Please note that all values here are machine-learned estimates of the indicated method's results, not actual calculations or measurements. Some random noise has been added.

According to estimated HSE, the incremental interstitial binding energy for an extra Nb atom between lattice sites bound to the vacancy-dopant cluster In4V in Si-I (remark: all defects neutral) equals 1.2 eV.
Checked the estimated HSE pair binding energy (positive if bound) for neutral defects for a complex of a nickel dopant on a germanium site and interstitial aluminum in zinc-blende SiGe (No. 216, modeled as an ordered alloy) and got 2.4 eV.
Using estimated HSE, we find that the E_bind (energy cost of separating the pair) for neutral pair from neutral constituents for a defect pair of calcium on the germanium site and a boron interstitial defect in zinc blende Si₀.₅Ge₀.₅ (ordered mixed crystal) is about 3.56 eV.
Turning to a single TeBi2V defect in α-Ge, the estimated HSE full dissociation energy (cost of separating the cluster into a vacancy and individual dopants, all neutral) amounts to 5.7 eV.
Q: What is the estimated HSE association energy for neutral pair from neutral constituents (isolated defects minus complex) for the Re_Ge-Cl_i complex in α-Ge? A: 0.8 eV.
If estimated HSE is used for a defect pair of a La dopant on a Ge site and a F dopant on a Si site (LaGe–FSi) in zinc-blende SiGe (chemically ordered alloy), the resulting binding energy E_b for neutral defects (energy cost of separating the pair) is 4.2 eV.
Within the estimated HSE approximation, the binding energy of the complex (positive if bound) for neutral defects for a pair made of a lattice vacancy and molybdenum in an interstitial position in germanium takes the value about 2.9 eV.
Modelling W_Ge-Au_Ge in zinc-blende SiGe (ordered alloy phase) with estimated HSE, one finds that the binding energy (positive means attraction) for neutral defects is 0.77 eV.
The estimated HSE data give the binding energy (isolated defects minus complex) for neutral defects for the zinc-sulfur pair (Znᵢ–S_Si) in Si (silicon) as about 1.49 eV.
In the estimated HSE description of the complex formed when an interstitial Na atom joins the S4V cluster in Si, the interstitial trapping energy (energy before capture minus energy after, neutral charge states throughout) is about 2.6 eV.
If you need the binding energy (energy released on pairing) for neutral pair from neutral constituents for the niobium–manganese complex (Nb_i–Mn_i) in elemental silicon-I, estimated HSE gives about 1.2 eV.
With exchange and correlation described by estimated HSE, the complex binding energy (neutral pair from neutral constituents, positive means attraction) for Se on Si's site next to interstitial Mn in diamond cubic Si (Fd-3m) is 0.57 eV.
Q: What is the estimated HSE pairing energy (> 0 is attractive) for neutral pair from neutral constituents for a Pd dopant on a Si site paired with a vanadium dopant on a Si site in zinc-blende SiGe (#216, an ordered alloy)? A: about 1.36 eV.
